Crystal; Functional; Remark; Formation energy [eV/atom]
non-crystalline AlNbBON (15 at.% Al, 14.3 at.% Nb, 6.4 at.% B, 57.2 at.% O and 7.1 at.% N); ML-r²SCAN+rVV10; a learned potential made the glass; -2.71
a-Zr-W-Mo (43 at.% W and 13 at.% Mo, balance Zr); ML-r²SCAN; a learned potential made the glass; 0.27
melt-quenched amorphous 86.4TiO2-10.2B2O3-3.4La2O3 (mol%); ML-r²SCAN+rVV10; a learned potential made the glass; -3.20
non-crystalline hafnium silicon lanthanum oxide (Si/(Hf+Si+La) = 0.29, La/(Hf+Si+La) = 0.13); ML-r²SCAN+rVV10; a learned potential made the glass; -3.52
non-crystalline silicon zinc yttrium oxide (Si0.76Zn0.2Y0.04O1.78); ML-r²SCAN+rVV10; a learned potential made the glass; -2.78
non-crystalline SiHfLuON (19.7 at.% Si, 17.8 at.% Hf, 1.2 at.% Lu, 30.7 at.% O and 30.7 at.% N); ML-r²SCAN+rVV10; a learned potential made the glass; -2.30
non-crystalline silicon indium oxide (In/(Si+In) = 0.45); ML-r²SCAN+rVV10; a learned potential made the glass; -2.45
amorphous Al35Ba33Hf32 oxide; ML-r²SCAN+rVV10; a learned potential made the glass; -3.42
amorphous In20Sn45Sb35; ML-r²SCAN+rVV10; a learned potential made the glass; 0.06
non-crystalline tantalum bismuth barium oxide (Bi/(Ta+Bi+Ba) = 0.34, Ba/(Ta+Bi+Ba) = 0.14); ML-r²SCAN+rVV10; a learned potential made the glass; -2.61
amorphous Si56Ga23Y21 oxide; ML-r²SCAN+rVV10; a learned potential made the glass; -2.94
amorphous Fe54Zr46 oxynitride with 28% N; ML-r²SCAN+rVV10; a learned potential made the glass; -2.34
non-crystalline tellurium germanium lanthanum niobium oxide (Ge/(Te+Ge+La+Nb) = 0.21, La/(Te+Ge+La+Nb) = 0.17, Nb/(Te+Ge+La+Nb) = 0.14); ML-r²SCAN+rVV10; a learned potential made the glass; -1.96
non-crystalline hafnium zinc germanium oxide (Zn/(Hf+Zn+Ge) = 0.35, Ge/(Hf+Zn+Ge) = 0.24); ML-r²SCAN+rVV10; a learned potential made the glass; -2.60
non-crystalline TiLaON (30 at.% Ti, 10 at.% La, 30 at.% O and 30 at.% N); ML-r²SCAN+rVV10; a learned potential made the glass; -2.53
non-crystalline yttrium aluminum hafnium oxide (Al/(Y+Al+Hf) = 0.29, Hf/(Y+Al+Hf) = 0.28); ML-r²SCAN+rVV10; a learned potential made the glass; -3.66
a-Ti-Mo-Ir-Zn (22 at.% Mo, 18 at.% Ir and 13 at.% Zn, balance Ti); ML-r²SCAN; a learned potential made the glass; -0.23
non-crystalline zirconium scandium hafnium oxide (Sc/(Zr+Sc+Hf) = 0.36, Hf/(Zr+Sc+Hf) = 0.1); ML-r²SCAN+rVV10; a learned potential made the glass; -3.72
non-crystalline Ge-Te-Si (32 at.% Te and 29 at.% Si, balance Ge); ML-r²SCAN+rVV10; a learned potential made the glass; 0.12
non-crystalline boron tungsten germanium oxide (W/(B+W+Ge) = 0.38, Ge/(B+W+Ge) = 0.2); ML-r²SCAN+rVV10; a learned potential made the glass; -2.20
non-crystalline zirconium niobium barium oxide (Nb/(Zr+Nb+Ba) = 0.3, Ba/(Zr+Nb+Ba) = 0.3); ML-r²SCAN+rVV10; a learned potential made the glass; -3.35
non-crystalline SiScON (33.2 at.% Si, 3.3 at.% Sc, 47.6 at.% O and 15.9 at.% N); ML-r²SCAN+rVV10; a learned potential made the glass; -2.48
non-crystalline indium zinc silicon boron oxide (Zn/(In+Zn+Si+B) = 0.13, Si/(In+Zn+Si+B) = 0.13, B/(In+Zn+Si+B) = 0.11); ML-r²SCAN+rVV10; a learned potential made the glass; -2.02
amorphous S76Ti24 oxide; ML-r²SCAN+rVV10; a learned potential made the glass; -2.03